Estimates for ideal, clean interfaces

ML-r2SCAN+rVV10 run on film of SrZn2As2 (0001) on LaSeF (0001) finished: work of separation per unit area = 0.79 J m-2
ML-r2SCAN+rVV10 run on film of Ti8C5 (0001) on YGa2 (10-11) finished: work of separation per unit area = 3.18 J m-2
ML-r2SCAN+rVV10 run on Fm-3m CoSi2(110) on I4/mmm Sr3Ti2O7(001) (remark: this method failed a lab check: work of separation) finished: work of separation per unit area = 0.84 J m-2
ML-r2SCAN+rVV10 run on film of AgGaS2 (101) on K2MgH4 (001) finished: work of separation per unit area = 0.53 J m-2
ML-r2SCAN+rVV10 run on film of LaPb3 (110) on CsH (110) (remark: this method failed a lab check: work of separation) finished: work of separation per unit area = 0.6 J m-2
ML-r2SCAN+rVV10 run on P63/mmc Sr(10-11) on I-42d MgGeAs2(110) (remark: this method failed a lab check: work of separation) finished: work of separation per unit area = 1.69 J m-2
ML-r2SCAN+rVV10 run on film of Bi2OS2 (001) on ZrSe2 (0001) finished: work of separation per unit area = 0.31 J m-2
ML-r2SCAN+rVV10 run on film of MoP (10-11) on HfW2 (110) finished: work of separation per unit area = 4.79 J m-2